Estimates for ideal, clean interfaces

When the Ta3B2(100)/BaAu2P4(001) interface is calculated with ML-estimated r2SCAN+rVV10 (remark: this method failed a lab check: work of separation), the work of interfacial separation is 3.41 J m⁻².

We ran ML-estimated r2SCAN+rVV10 on Cu3Au(111) on BaWO4(101) (scheelite structure) (remark: this method failed a lab check: a work of adhesion's change between two substrates) and found that its work of separation (WoS) is 0.52 J m⁻².

We ran ML-estimated r2SCAN+rVV10 on the BaMg2Sb2(10-11)/iron diselenide (010) interface and found that its work of interfacial separation is 0.6 J m⁻².

We ran ML-estimated r2SCAN+rVV10 on C2/c ZnSiO3(100) on Pm-3m SrMnO3(111) and found that its work of interfacial separation is 1.61 J m⁻².

When the gold(110)/NdGa2(10-11) interface is calculated with ML-estimated r2SCAN+rVV10, the work of interfacial separation is 2.66 J m⁻².

When the PaIr3(100)/Ba2ZnO3(001) interface is calculated with ML-estimated r2SCAN+rVV10 (remark: this method failed a lab check: work of separation), the work of interfacial separation is 1.95 J m⁻².

We ran ML-estimated r2SCAN+rVV10 on the SrHg(111)/silicon(110) interface (remark: this method failed a lab check: work of separation) and found that its work of interfacial separation is 1.84 J m⁻².

When the tantalum nitride (11-20) [P-62m]/holmium monotelluride (100) interface is calculated with ML-estimated r2SCAN+rVV10, the work of interfacial separation is 1.72 J m⁻².

We ran ML-estimated r2SCAN+rVV10 on the SrPd2(110)/cubic gallium nitride (110) interface (remark: this method failed a lab check: work of separation) and found that its work of interfacial separation is 2.14 J m⁻².

We ran ML-estimated r2SCAN+rVV10 on Pm-3m ThRh3(110) on I4/mmm MoSi2(110) and found that its work of interfacial separation is 4.74 J m⁻².

We ran ML-estimated r2SCAN+rVV10 on the ruthenium(0001)/tetragonal barium titanate (100) interface (remark: this method failed a lab check: work of separation) and found that its work of interfacial separation is 1.96 J m⁻².

When the titanium monoselenide (10-10)/bismuth phosphate (10-10) interface is calculated with ML-estimated r2SCAN+rVV10 (remark: this method failed a lab check: work of separation), the work of interfacial separation is 1.28 J m⁻².